## La8GeAs3V4 [R-3m]
ML-r2SCAN results
Poisson's coefficient ν: 0.288

## Ca6Zn2GeAs6 [Fmm2]
ML-r2SCAN+rVV10 results
Poisson's coefficient ν: 0.230

## Mn2Ag9Al [P4/mmm]
ML-r2SCAN results
Poisson's coefficient ν: 0.357

## Ti3CoB4 [Pmm2]
ML-r2SCAN results
Poisson's coefficient ν: 0.179